Surrogate-model predictions

When PrH₂ (110) [Fm3̄m] on CsCl (100) [Pm3̄m] is calculated with surrogate r2SCAN+rVV10 (remark: this method failed a lab check: work of separation), the work of separation is 0.41 J/m².
We ran surrogate r2SCAN+rVV10 on SiTe₂ (0001) [P3̄m1] on ZnTiO₃ (0001) [R3̄] (remark: this method failed a lab check: work of separation) and found that its work of separation is 0.44 J/m².
When Cu (100) [Fm3̄m] on Rb₂PtCl₆ (111) [Fm3̄m] is calculated with surrogate r2SCAN+rVV10 (remark: this method failed a lab check: work of separation), the work of separation is 0.79 J/m².
We ran surrogate r2SCAN+rVV10 on Sr₂Ta₂O₇ (010) [Cmcm] on BaSrTi₂O₆ (100) [I4mm] [perovskite (110)] and found that its work of separation is 0.99 J/m².
We ran surrogate r2SCAN+rVV10 on P63mc ZnO(10-10) on P21/m TiS3(10-1) and found that its work of separation is 0.67 J/m².
We ran surrogate r2SCAN+rVV10 on P4/nmm BiOCl(001) on Pnma YScO3(100) and found that its work of separation is 0.38 J/m².
When IrGe (001) [Pnma] on HfSi (210) [Pnma] is calculated with surrogate r2SCAN+rVV10, the work of separation is 2.73 J/m².
We ran surrogate r2SCAN+rVV10 on LiGa (111) [Fd3̄m] on Sc₃InN (111) [Pm3̄m] and found that its work of separation is 1.63 J/m².
When LaMg₂ (110) [Fd3̄m] on Ta₂N (101̄0) [P3̄1m] is calculated with surrogate r2SCAN+rVV10, the work of separation is 2.86 J/m².
When Au (111) [Fm3̄m] on Nb (111) [Im3̄m] is calculated with surrogate r2SCAN+rVV10, the work of separation is 3.96 J/m².
When the HfO₂ (100) (polar orthorhombic hafnia structure)–W (110) interface is calculated with surrogate r2SCAN+rVV10 (remark: this method failed a lab check: a work of adhesion's change between two substrates), the work of separation is 2.15 J/m².
We ran surrogate r2SCAN+rVV10 on Ti₃Ge (110) [I4̄] on WC (112̄0) [P6̄m2] and found that its work of separation is 4.45 J/m².